Surrogate-model predictions

crystal & functional & remark & result \\
\hline
Pm-3m PaIr3(100) on P6/mmm VB2(10-12) & ML-predicted r2SCAN+rVV10 & - & work per unit area to separate the interface into two free surfaces 5.49 J/m2 \\
HfTe2 (0001)/Cr3C (010) interface & ML-predicted r2SCAN+rVV10 & - & work per unit area to separate the interface into two free surfaces 1.83 J/m2 \\
PdSi (111) (MnP structure) with a Hf (0001) overlayer & ML-predicted r2SCAN+rVV10 & this method has passed no lab check, and failed one on pairs that react & reversible work per unit area to separate the interface into two free surfaces 3.98 J/m2 \\
Fe3C (010)/PrHg (111) interface & ML-predicted r2SCAN+rVV10 & - & work per unit area to separate the interface into two free surfaces 2.57 J/m2 \\
HfH2 (101)/YH2 (110) interface & ML-predicted r2SCAN+rVV10 & - & work per unit area to separate the interface into two free surfaces 1.48 J/m2 \\
TaC (100)/HfO2 (010) [Pbca] interface & ML-predicted r2SCAN+rVV10 & this method failed a lab check: work of separation & work per unit area to separate the interface into two free surfaces 1.74 J/m2 \\
Ir (111)/Y2C (0001) interface & ML-predicted r2SCAN+rVV10 & - & work per unit area to separate the interface into two free surfaces 4.42 J/m2 \\
CaTi2O4 (010)/MgAu (110) interface & ML-predicted r2SCAN+rVV10 & - & work per unit area to separate the interface into two free surfaces 1.69 J/m2 \\
TaSb2 (10-1)/Zr (10-10) interface & ML-predicted r2SCAN+rVV10 & - & work per unit area to separate the interface into two free surfaces 2.6 J/m2 \\
YB6 (110)/TaAs2 (20-1) interface & ML-predicted r2SCAN+rVV10 & - & work per unit area to separate the interface into two free surfaces 1.89 J/m2 \\
Pt3Si (11-1)/NbRh3 (110) interface & ML-predicted r2SCAN+rVV10 & - & work per unit area to separate the interface into two free surfaces 4.41 J/m2 \\
Fm-3m SrO(100) on Pnma YCrO3(100) & ML-predicted r2SCAN+rVV10 & - & work per unit area to separate the interface into two free surfaces 1.07 J/m2 \\